## a-HfO2/V3Y interface
ML-r2SCAN meta-GGA results
remark: a learned potential made the glass; this method failed a lab check
effective work function (EWF): 3.34 eV

## a-ZrO2/AlCa interface
ML-r2SCAN meta-GGA results
remark: a learned potential made the glass; this method failed a lab check
effective work function (EWF): 3.54 eV